Estimated by a model fitted to DFT

{"formula": "monoclinic HfO2", "case": "complex of interstitial Li and a Li interstitial", "xc": "ML-HSE06", "remark": "shallow levels aren't counted", "energy of the +2/0 transition below the conduction band bottom [eV]": 0.7}